# Approximate values from a learned model for possibly hypothetical materials (not calculations)

amorphous Al oxynitride with 79% N / ML-r2SCAN with HSE06's shift (remark: a learned potential made the glass; this method failed a lab check) / estimated Tauc gap: 3.88 eV
SrY$_{2}$Al$_{6}$Zn$_{6}$Pt [C2/m] / ML-r2SCAN, quasi-harmonic to first order / mean linear thermal expansion coefficient at room temperature from r2SCAN: 14.4 10⁻⁶/K
Y3Mg3RhIr2 [P-62m] / ML-r²SCAN / G: 36.5 GPa
amorphous Zn46Si27W23Mg4 oxide / ML-r2SCAN+rVV10 (remark: a learned potential made the glass) / per-atom formation energy: -2.26 eV per atom
(10$\bar{1}$4)-oriented BaTiO$_{3}$ surface [R$\bar{3}$c], from the bulk band edges / ML-r²SCAN / valence band maximum below the vacuum level: 6.04 eV
CdSiSb$_{2}$ [I$\bar{4}$2d], phosphorus substitutional on silicon / ML-HSE06 (remark: further charges may be stable) / (0/−) acceptor level above the valence band: 0.84 eV
LiNb2Pt6 [P-31m] / ML-r2SCAN+D4 / bulk modulus K: 217 GPa
ML MoSi$_{2}$N$_{4}$ contacted by RuAl (110) / ML-r2SCAN+rVV10 with HSE06 band edges (remark: this method failed a lab check) / Schottky barrier height for electrons: 0.62 eV
crystalline HfTaC$_{2}$/Al$_{2}$O$_{3}$, interfacial oxygen 7 nm⁻² / ML-r²SCAN (remark: a learned potential made the glass) / unrelaxed work of adhesion: 1.76 J/m2
amorphous Ta$_{16.2}$Hf$_{14.4}$O$_{69.4}$ / ML-r²SCAN (remark: a learned potential made the glass) / static k value: 18.4
Dy2NiIr [P21/m] / ML-r²SCAN / direction-averaged coefficient of linear thermal expansion (CLTE) at room temperature: 10.1 10⁻⁶/K
C8H8Ag2CoN6O11 [P-1], (120) surface / ML-r2SCAN+rVV10 / surface energy γ: 0.29 J/m2